Ba3Ta2O8 (No. 166), for T = 300 K
functional: ML-r²SCAN
isotopically pure lattice thermal conductivity: 1.21 W/(m K)

HgMg2S3 (No. 9), Hg_Mg center, at the defect's most favorable μ limit
functional: ML-r2SCAN+rVV10 with HSE06 band edges
remark: further charges may be stable
formation energy with Fermi level in mid gap: 0.06 eV

a-HfSiO4 covered by NbRu
functional: ML-r²SCAN
remark: a learned potential made the glass
unrelaxed work of separation: 1.82 J/m²

SrTiO3–Sr0.5Ca0.5Zr0.75Ti0.25O3 heterointerface, pseudomorphic on BiAl0.25Sc0.75O3(001)
functional: an ML model of a dielectric-dependent hybrid + spin-orbit coupling
remark: this method failed a lab check
electron barrier from the first layer into the second: 0.76 eV

Cu2IrSr (No. 160)
functional: ML-r²SCAN
plasma frequency: 4.34 eV

InCd2AgSe4 (No. 6)
functional: ML-HSE06
predicted band gap: 0.40 eV

Ru alloyed with Se (T = 450 K)
functional: ML-r²SCAN
free energy of segregation to grain boundaries: -1.26 eV

amorphous In74Mg16Sn10 oxide
functional: ML-r²SCAN
remark: a learned potential made the glass
static dielectric constant: 15.3

Zn2CaSrO4 (No. 11)
functional: ML-r²SCAN
formation energy: -2.33 eV/atom

a-Al2O3 covered by Ni3Hf, with 7 interfacial O atoms per nm²
functional: ML-r²SCAN
remark: a learned potential made the glass
unrelaxed work of separation: 2.92 J/m²

LaAs2Pt5Rh5 (P-4m2), (112) surface
functional: ML-r²SCAN
work function: 4.60 eV

La3LuO6 (P1)
functional: ML-r²SCAN
mean lattice thermal conductivity with one isotope of each element at 300 K by the Boltzmann equation in r2SCAN: 4.7 W/(m K)